Machine-learning estimates for materials that may not exist (not first-principles results)

When TlNbOCl4 [C2] is calculated with ML-r2SCAN+rVV10 and r2SCAN, the peak electromechanical coupling k² of the shear thickness mode is 6 %.
When CaBe2Te3 [Cc] is calculated with ML-r2SCAN+rVV10 and r2SCAN, the peak electromechanical coupling k² of the shear thickness mode is 4 %.
We ran ML-r2SCAN on In17Al18BiP36 [Pm] and found that its peak electromechanical coupling k² of the shear thickness mode is 0 %.
We ran ML-r2SCAN on NaCdSiO3(OH) [P2_12_12_1] and found that its peak electromechanical coupling k² of the shear thickness mode is 0 %.
When CsTi3O(AsO4)(As2O7)2 [Cm] is calculated with ML-r2SCAN, the peak electromechanical coupling k² of the shear thickness mode is 2 %.
We ran ML-r2SCAN on ZnIn2Si12As8 [Pm] and found that its peak electromechanical coupling k² of the shear thickness mode is 0 %.
We ran ML-r2SCAN on NH4LiMgF4 [Pna21] and found that its peak electromechanical coupling k² of the shear thickness mode is 6 %.
We ran ML-r2SCAN on MgCd4Hg3Te8 [P1] and found that its peak electromechanical coupling k² of the shear thickness mode is 0 %.
We ran ML-r2SCAN on HgZnTe2 [Cm] and found that its peak electromechanical coupling k² of the shear thickness mode is 0 %.
We ran ML-r2SCAN+rVV10 and r2SCAN on Mg2HgZn2Se5 [I-4m2] and found that its peak electromechanical coupling k² of the shear thickness mode is 3 %.
When CaMg5TeS5 [Cm] is calculated with ML-r2SCAN, the peak electromechanical coupling k² of the shear thickness mode is 6 %.
When K2CdGeSe2S2 [Fmm2] is calculated with ML-r2SCAN, the peak electromechanical coupling k² of the shear thickness mode is 3 %.
We ran ML-r2SCAN on SrCaTeWO8 [R3m] and found that its peak electromechanical coupling k² of the shear thickness mode is 4 %.
When Be3Mn4Ge3O12Ti [P-43n] is calculated with ML-r2SCAN+U and HSE06, the peak electromechanical coupling k² of the shear thickness mode is 1 %.
When Ba4PaFe5B4O20 [P1] is calculated with ML-r2SCAN+U and HSE06, the peak electromechanical coupling k² of the shear thickness mode is 4 %.
When KLiGeO3 [Pna21] is calculated with ML-r2SCAN, the peak electromechanical coupling k² of the shear thickness mode is 7 %.
We ran ML-r2SCAN+rVV10 and HSE06 on AgVSb2Se6 [P1] and found that its peak electromechanical coupling k² of the shear thickness mode is 12 %.
When FeC4 [C222_1] is calculated with ML-r2SCAN, the peak electromechanical coupling k² of the shear thickness mode is 0 %.
When Si3Sn2Ge3O16 [P63mc] is calculated with ML-r2SCAN+U and HSE06, the peak electromechanical coupling k² of the shear thickness mode is 0 %.
When Mg2GaAlTe4 [I-42m] is calculated with ML-r2SCAN+rVV10 and r2SCAN, the peak electromechanical coupling k² of the shear thickness mode is 1 %.
We ran ML-r2SCAN on RbCa2F5 [C2] and found that its peak electromechanical coupling k² of the shear thickness mode is 2 %.
When Zn2CdO3 [Cc] is calculated with ML-r2SCAN, the peak electromechanical coupling k² of the shear thickness mode is 15 %.
We ran ML-r2SCAN+rVV10 and r2SCAN on AuNaSe2 [I-42m] and found that its peak electromechanical coupling k² of the shear thickness mode is 3 %.